# Estimates from a network trained on simulations for possibly hypothetical materials (not simulated directly)

ML-r²SCAN with HSE06 band edges run on YSe on GaAs(001) (remark: this method failed a lab check) finished: electron barrier = 0.72 eV
ML-r²SCAN+rVV10 with HSE06 band edges run on Cr(110) on NaCl(110) (rock salt structure) finished: electron barrier = 1.68 eV
ML-r2SCAN meta-GGA run on Au4Mn3O8(001) (P2/m) finished: work function = 5.93 eV
ML-r2SCAN meta-GGA run on InCu2AgSe4(010) (Pmn2_1) finished: surface energy = 0.29 J/m2
ML-r²SCAN with HSE06 band edges run on Ga2AsSb(001) with a Nb3Sn overlayer (remark: this method failed a lab check) finished: electron barrier = 0.14 eV
ML-HSE06 hybrid DFT run on Rh2CuAu3O6 (C2/m) finished: predicted band gap = 0.81 eV
ML-r²SCAN+rVV10 run on AlZnSbTe (R3m) finished: predicted band gap = 1.70 eV
ML-r²SCAN on a learned potential's paths run on Tl3Eu (P6_3/mmc), migration of the Tl vacancy, path: the easiest finished: migration barrier = 0.26 eV
ML-r²SCAN+U run on Ni3W2O11S (C2/m) finished: mean electron mass = 9.6 m_e
ML-r2SCAN meta-GGA run on Ga6Ti3Sm2O18 (R-3m) finished: shear modulus = 86 GPa
ML-r²SCAN+rVV10 with HSE06 band edges run on SrO(001)/Ta(110) interface finished: electron barrier = 0.60 eV
ML-r2SCAN meta-GGA run on amorphous Si90Cu10 oxynitride with 19% N (remark: a learned potential made the glass) finished: static dielectric constant = 5.05
ML-HSE06 hybrid DFT run on yttrium chloride (YCl3) (P6_3/m), Mg-on-Y substitution (remark: further charges may be stable) finished: transition level above valence band (0/-1) = 1.11 eV
ML-HSE06 hybrid DFT run on Li2SO3 (P-3m1) finished: predicted band gap = 6.15 eV
ML-r2SCAN meta-GGA run on In2Co(11-1) (P-1) finished: work function = 4.15 eV
ML-r2SCAN meta-GGA run on InHf2N3 (P-3m1) finished: phonon-limited resistivity at 300 K = 44.8 μΩ cm
ML-r2SCAN meta-GGA run on a-N43W35B22 (remark: a learned potential made the glass) finished: density = 11.08 g/cm³
ML-r²SCAN+rVV10 run on two-layer WOSe (remark: this method failed a lab check) finished: work of separation = 0.348 J/m²
ML-r²SCAN with HSE06 band edges run on NbMg2LaN4 (Pmn2_1), W-on-Nb substitution, growth conditions giving the lowest defect formation energy (remark: further charges may be stable) finished: formation energy with Fermi level in mid gap = -0.38 eV
ML-r²SCAN+D4 run on Sc3B4S (P-6m2) finished: shear modulus = 154 GPa
ML-r2SCAN meta-GGA run on RbSiTe2(221) (C2/c) finished: adsorption energy of F by r2SCAN = -0.50 eV
ML-r²SCAN+rVV10 run on a-Te42As40Si18 (remark: a learned potential made the glass) finished: Young's modulus = 20.7 GPa
ML-r2SCAN meta-GGA run on Ce3YZr2As6 (Pbcm) finished: bulk modulus = 84 GPa
ML-r2SCAN meta-GGA run on Ti3PbCa2O9 (P-1) finished: energy of formation = -3.12 eV/atom